{"formula": "tetragonal SrSc2Pd3", "sg": "P4/mmm", "xc": "ML-DFT-r2SCAN", "plasma frequency [eV]": 5.08}
{"formula": "TiSb2", "sg": "P4/m", "xc": "ML-DFT-r2SCAN", "plasma frequency [eV]": 2.24}
{"formula": "orthorhombic Ti9AlV6Ir9", "sg": "Cmmm", "xc": "ML-DFT-r2SCAN", "plasma frequency [eV]": 2.84}
{"formula": "orthorhombic Y3RuSb6", "sg": "Pbcm", "xc": "ML-r2SCAN+rVV10", "plasma frequency [eV]": 2.94}
{"formula": "LaHfAl3", "sg": "I4mm", "xc": "ML-DFT-r2SCAN", "plasma frequency [eV]": 3.12}
{"formula": "hexagonal Ba3Ti2Ga5PtRh7", "sg": "P-6m2", "xc": "ML-DFT-r2SCAN", "plasma frequency [eV]": 2.73}
{"formula": "PdAu2Sn2Bi2", "sg": "C2/m", "xc": "ML-DFT-r2SCAN", "plasma frequency [eV]": 5.70}
{"formula": "tetragonal NaCa3B4Pt4Rh8", "sg": "P4mm", "xc": "ML-DFT-r2SCAN", "plasma frequency [eV]": 4.13}